Estimated by a model fitted to DFT

According to ML-predicted r2SCAN+rVV10, ZrSi$_{2}$(010) (Cmcm) on a Ru$_{2}$Si(010) (Pnma) substrate has a W$_{sep}$ of 4.46 J/m².
According to ML-predicted r2SCAN+rVV10, NdAlO$_{3}$(11$\bar{2}$0) (R$\bar{3}$c) on an YAlO$_{3}$(100) (Pnma) substrate has a W$_{sep}$ of 3.14 J/m².
According to ML-predicted r2SCAN+rVV10, Nb$_{5}$Te$_{4}$(110) (I4/m) on a LiGa(111) (Fd$\bar{3}$m) substrate has a W$_{sep}$ of 0.62 J/m².
According to ML-predicted r2SCAN+rVV10, R-3m NaInSe2(10-14) on P4/nmm SrHCl(001) has a W$_{sep}$ of 0.6 J/m².
At the ML-predicted r2SCAN+rVV10 level, CuPd(110) on OsO2(101) (rutile structure) (remark: this method has passed no lab check, and failed one on pairs that react) shows a W$_{sep}$ of 1.99 J/m².
At the ML-predicted r2SCAN+rVV10 level, Nb$_{3}$Sn(100) (Pm$\bar{3}$n) on a ZrMo$_{2}$(110) (Fd$\bar{3}$m) substrate shows a W$_{sep}$ of 4.18 J/m².
According to ML-predicted r2SCAN+rVV10, Fd-3m YRh2(100) on P-43m Cu3TaTe4(100) (remark: this method failed a lab check: work of separation) has a W$_{sep}$ of 1.64 J/m².
At the ML-predicted r2SCAN+rVV10 level, Pt(110) (Fm$\bar{3}$m) on a Pt$_{3}$Ge$_{2}$(101) (Pnma) substrate shows a W$_{sep}$ of 3.48 J/m².
At the ML-predicted r2SCAN+rVV10 level, P63/mmc Ru(0001) on Fm-3m Rb2PtCl6(111) (remark: this method failed a lab check: work of separation) shows a W$_{sep}$ of 0.87 J/m².
At the ML-predicted r2SCAN+rVV10 level, SrMg(100) (Pm$\bar{3}$m) on a NbB(001) (Cmcm) substrate shows a W$_{sep}$ of 2.51 J/m².
At the ML-predicted r2SCAN+rVV10 level, NbFeSb(110) (F$\bar{4}$3m) on a BaZnO$_{2}$(01$\bar{1}$2) (P3$_{1}$21) substrate shows a W$_{sep}$ of 2.03 J/m².
At the ML-predicted r2SCAN+rVV10 level, Cu$_{2}$ZnSnS$_{4}$(100) (I$\bar{4}$) on a CuAlS$_{2}$(110) (I$\bar{4}$2d) substrate shows a W$_{sep}$ of 0.57 J/m².
According to ML-predicted r2SCAN+rVV10, MoP$_{2}$(010) (Cmc2$_{1}$) on a CaZn$_{2}$P$_{2}$(10$\bar{1}$1) (P$\bar{3}$m1) substrate (remark: this method failed a lab check: work of separation) has a W$_{sep}$ of 0.72 J/m².
According to ML-predicted r2SCAN+rVV10, SrHg(100) (Pm$\bar{3}$m) on an AgCuS(010) (Cmcm) substrate (remark: this method failed a lab check: work of separation) has a W$_{sep}$ of 2.11 J/m².
According to ML-predicted r2SCAN+rVV10, CdSe(11$\bar{2}$0) (P6$_{3}$mc) on an AcCl$_{3}$(10$\bar{1}$0) (P6$_{3}$/m) substrate has a W$_{sep}$ of 0.27 J/m².
According to ML-predicted r2SCAN+rVV10, Cu(100) (Fm$\bar{3}$m) on a PtCoO$_{2}$(01$\bar{1}$2) (R$\bar{3}$m) substrate has a W$_{sep}$ of 2.45 J/m².
According to ML-predicted r2SCAN+rVV10, Ta$_{3}$B$_{2}$(110) (P4/mbm) on a Na$_{2}$S(110) (Fm$\bar{3}$m) substrate (remark: this method failed a lab check: work of separation) has a W$_{sep}$ of 1.46 J/m².
According to ML-predicted r2SCAN+rVV10, LaRu$_{2}$(110) (Fd$\bar{3}$m) on a La$_{2}$O$_{3}$(110) (Ia$\bar{3}$) substrate (remark: this method failed a lab check: work of separation) has a W$_{sep}$ of 1.43 J/m².
At the ML-predicted r2SCAN+rVV10 level, VB$_{2}$(10$\bar{1}$2) (P6/mmm) on a Zr$_{3}$Al$_{3}$C$_{5}$(0001) (P6$_{3}$/mmc) substrate shows a W$_{sep}$ of 3.19 J/m².
According to ML-predicted r2SCAN+rVV10, I41/amd Mo2N(001) on Im-3m V(110) has a W$_{sep}$ of 4.86 J/m².
At the ML-predicted r2SCAN+rVV10 level, TiB$_{2}$(0001) (P6/mmm) on a CoSn(10$\bar{1}$0) (P6/mmm) substrate shows a W$_{sep}$ of 4.38 J/m².
At the ML-predicted r2SCAN+rVV10 level, Na$_{3}$OCl(110) (Pm$\bar{3}$m) on an InAs(110) (F$\bar{4}$3m) substrate shows a W$_{sep}$ of 1.08 J/m².
According to ML-predicted r2SCAN+rVV10, Tc(0001) (P6$_{3}$/mmc) on a ScRh$_{3}$(100) (Pm$\bar{3}$m) substrate has a W$_{sep}$ of 4.94 J/m².
At the ML-predicted r2SCAN+rVV10 level, TiH$_{2}$(101) (I4/mmm) on a SrCu$_{2}$O$_{2}$(100) (I4$_{1}$/amd) substrate (remark: this method failed a lab check: work of separation) shows a W$_{sep}$ of 1.18 J/m².
According to ML-predicted r2SCAN+rVV10, Fm-3m Rb2S(110) on Ibam SiS2(010) has a W$_{sep}$ of 0.25 J/m².
According to ML-predicted r2SCAN+rVV10, PtCoO$_{2}$(0001) (R$\bar{3}$m) on a CaCd$_{2}$Sb$_{2}$(01$\bar{1}$1) (P$\bar{3}$m1) substrate (remark: this method failed a lab check: work of separation) has a W$_{sep}$ of 3.13 J/m².
At the ML-predicted r2SCAN+rVV10 level, NdPt$_{2}$(110) (Fd$\bar{3}$m) on a BN(110) (F$\bar{4}$3m) substrate (remark: this method failed a lab check: work of separation) shows a W$_{sep}$ of 1.54 J/m².
At the ML-predicted r2SCAN+rVV10 level, Na(110)/HfO$_{2}$(001) (tetragonal zirconia type) (remark: this method failed a lab check: a work of adhesion's change between two substrates) shows a W$_{sep}$ of 0.76 J/m².
According to ML-predicted r2SCAN+rVV10, Fm-3m ThP(100) on Pm-3m ScAl3(100) has a W$_{sep}$ of 2.02 J/m².
At the ML-predicted r2SCAN+rVV10 level, Pmmn TaNi3(100) on Pna21 MgSiN2(100) (remark: this method failed a lab check: work of separation) shows a W$_{sep}$ of 2.94 J/m².
At the ML-predicted r2SCAN+rVV10 level, CuTe(001) (Pmmn) on a MoO$_{2}$(100) (P2$_{1}$/c) substrate shows a W$_{sep}$ of 0.44 J/m².
According to ML-predicted r2SCAN+rVV10, PbTiO$_{3}$(110) (Pm$\bar{3}$m) on a MgAl$_{2}$C$_{2}$(10$\bar{1}$1) (P$\bar{3}$m1) substrate has a W$_{sep}$ of 1.8 J/m².